Estimated by a model fitted to DFT

Compound & Method & Remark & Work of separation [J m-2] \\
\hline
Im-3m Mo(100) on Pbca HfO2(001) & surrogate r²SCAN+rVV10 & this method failed a lab check: work of separation & 2.21 \\
P4/nmm ZrS(001) on Ama2 Sr2SnS4(100) & surrogate r²SCAN+rVV10 & this method failed a lab check: work of separation & 0.42 \\
Ge(110)/Mg$_{2}$Sn(111) & surrogate r²SCAN+rVV10 & - & 1.09 \\
YB$_{2}$(10$\bar{1}$0)/Y$_{6}$WO$_{12}$(11$\bar{2}$0) & surrogate r²SCAN+rVV10 & this method failed a lab check: work of separation & 2.02 \\
PrHg(111)/Ti$_{2}$N(210) & surrogate r²SCAN+rVV10 & - & 2.5 \\
TiW(111) [bcc (111)]/PtP$_{2}$(100) & surrogate r²SCAN+rVV10 & this method failed a lab check: work of separation & 4.02 \\
I4/mmm TaNi2(110) on P63/mmc Co(0001) & surrogate r²SCAN+rVV10 & - & 4.58 \\
Ta(100)/Pd(110) & surrogate r²SCAN+rVV10 & - & 5.23 \\
HfGe$_{2}$(010)/ZrTe(10$\bar{1}$0) & surrogate r²SCAN+rVV10 & - & 1.5 \\
PdSb$_{2}$(111)/Ti$_{3}$AlC$_{2}$(0001) & surrogate r²SCAN+rVV10 & - & 3.37 \\
Li(110)/ZnCN$_{2}$(110) & surrogate r²SCAN+rVV10 & this method failed a lab check: work of separation & 1.18 \\
Pt$_{2}$Ge$_{3}$(201)/NbSe$_{3}$(001) & surrogate r²SCAN+rVV10 & - & 0.93 \\
PbS(111)/RbH(100) & surrogate r²SCAN+rVV10 & - & 0.58 \\
Al(111) on TiSi2(111) (C54 structure) & surrogate r²SCAN+rVV10 & this method has passed no lab check, and failed one on pairs that react & 1.75 \\
PdTe$_{2}$(0001)/Sc$_{5}$Si$_{3}$(0001) & surrogate r²SCAN+rVV10 & - & 2.4 \\
Ta(110) on TiO2(101) (rutile structure) & surrogate r²SCAN+rVV10 & this method failed a lab check: a work of adhesion's change between two substrates & 2.84 \\
Pd(100)/BeS(110) & surrogate r²SCAN+rVV10 & this method failed a lab check: work of separation & 1.52 \\
Cu$_{2}$SnTe$_{3}$(010)/Mo$_{5}$Ge$_{3}$(110) & surrogate r²SCAN+rVV10 & - & 2.11 \\
NdS(100)/La$_{2}$O$_{2}$S(0001) & surrogate r²SCAN+rVV10 & this method failed a lab check: work of separation & 0.94 \\
Ca(100)/Ta$_{2}$GaC(0001) & surrogate r²SCAN+rVV10 & - & 2.25 \\
HoRh(100)/SrGa$_{4}$(112) & surrogate r²SCAN+rVV10 & - & 3.02 \\
Pt$_{5}$Se$_{4}$(001)/Ti$_{5}$Si$_{4}$(101) & surrogate r²SCAN+rVV10 & - & 2.55 \\
PtSb(10$\bar{1}$0)/NaMgF$_{3}$(010) & surrogate r²SCAN+rVV10 & this method failed a lab check: work of separation & 0.26 \\
Cd(0001)/rhombohedral MoB2-structured MoB$_{2}$(10$\bar{1}$4) stack & surrogate r²SCAN+rVV10 & this method has passed no lab check, and failed one on pairs that react & 1.75 \\
Ce(111)/rock salt-structured HfN(001) stack & surrogate r²SCAN+rVV10 & this method has passed no lab check, and failed one on pairs that react & 2.63 \\
WC(11$\bar{2}$0)/BaNb$_{4}$O$_{6}$(001) & surrogate r²SCAN+rVV10 & - & 1.99 \\
R-3m Y2C(0001) on P63/mmc Sm(0001) & surrogate r²SCAN+rVV10 & - & 2.01 \\
Ni$_{3}$Sn$_{4}$(001)/fcc Co(111) & surrogate r²SCAN+rVV10 & - & 2.92 \\
BiInO$_{3}$(110)/CaHCl(001) & surrogate r²SCAN+rVV10 & - & 0.3 \\
MnAs(10$\bar{1}$0)/SiS$_{2}$(100) & surrogate r²SCAN+rVV10 & this method failed a lab check: work of separation & 0.19 \\
F-43m CdTe(100) on F-43m BP(110) & surrogate r²SCAN+rVV10 & - & 0.38 \\
Pm-3m YPt3(100) on I4/mmm Ba2ZrO4(001) & surrogate r²SCAN+rVV10 & this method failed a lab check: work of separation & 1.95 \\